These calculated values have been blurred a little, so none is exact

Task: estimate the approximate HSE result for Sc on Al's site next to a vacancy of N in wurtzite AlN in P63mc.
Answer: trap level E_t − E_v (+/0) 3.53 eV

Q: What does approximate HSE give for a P substitutional on Si (P(Si)) in beta-Si3N4 (remark: some electrons of P_Si(-3) may be the host's own)?
A: The trap level E_t − E_v (−/3−) is 4.51 eV.